Rough figures, taken from calculations and perturbed at random

approximate HSE06 run on gallium nitride, defect pair of a Ca-on-Ga substitution and a Cd-on-Ga substitution finished: E(0/-1) - E_VBM = 0.68 eV
approximate HSE06 run on 4H-SiC in P63mc, O on C's site finished: E(+2/+1) - E_VBM = 1.44 eV
approximate HSE06 run on rutile tin dioxide, defect pair of a Ga-on-Sn substitution and a Sb-on-Sn substitution finished: E(+2/+1) - E_VBM = -0.07 eV
approximate HSE06 run on m-hafnium oxide, defect pair of a W-on-Hf substitution and a missing Hf atom (remark: W_Hf–v_Hf(-4) may not be converged; W_Hf–v_Hf can rearrange into a lower defect) finished: E(-3/-4) - E_VBM = 4.62 eV
approximate HSE06 run on corundum (alumina), defect pair of a Hf-on-Al substitution and an Y-on-Al substitution finished: E(+1/0) - E_VBM = 6.41 eV
approximate HSE06 run on magnesium oxide, defect pair of a N-on-O substitution and H in an interstitial position finished: E(0/-2) - E_VBM = 6.22 eV
approximate HSE06 run on monoclinic zirconia in P21/c, defect pair of a Ca-on-Zr substitution and a Ti-on-Zr substitution (remark: the host may rearrange around Ca_Zr–Ti_Zr(+1); a lower state of Ca_Zr–Ti_Zr(+1) may be missing; the host may rearrange around Ca_Zr–Ti_Zr(0)) finished: E(+1/0) - E_VBM = 0.84 eV
approximate HSE06 run on cubic diamond (carbon), defect pair of Be on a lattice site and Mg on a lattice site finished: E(+1/0) - E_VBM = 0.6 eV
approximate HSE06 run on cubic BAs in F-43m, As on B's site next to Si on B's site finished: E(+3/+2) - E_VBM = 0.27 eV
approximate HSE06 run on α-quartz SiO2 in P3221, B on Si's site next to N on O's site finished: E(0/-1) - E_VBM = 3.36 eV
approximate HSE06 run on aluminum nitride, defect pair of an O-on-N substitution and a missing N atom (remark: O_N–v_N(+4) may not be converged) finished: E(+4/+2) - E_VBM = 0.22 eV
approximate HSE06 run on wurtzite beryllium oxide, defect pair of a Li-on-Be substitution and a missing Be atom (remark: Li_Be–v_Be(+1) can rearrange into a lower defect; Li_Be–v_Be can rearrange into a lower defect) finished: E(+1/0) - E_VBM = 0.09 eV